Estimates, from a fitted model

Columns: ML-estimated linear thermal expansion coefficient [10⁻⁶/K]; ML-estimated Debye temperature [kelvins]; ML-estimated thermal conductivity κ [W/(m K)]; ML-estimated formation enthalpy per atom [eV atom⁻¹]
Mn0.49Nb0.51, 8.5 430 44.1 -0.14
Ir0.6Re0.4, 5.6 440 58 -0.24
KY(ReO4)2, 15.7 270 2.84 -2.3
AgLu(WO4)2, 9.2 290 1.93 -2.4
NaAlTe2Pt2S4, 14.5 200 2.00 -0.70
Na0.99Fe0.27Ni0.73O2, 12.5 480 4.25 -1.6
europium hafnate [Fm-3m], 6.7 440 3.06 -3.7
Gd2CrCoO6, 10.0 420 2.82 -2.9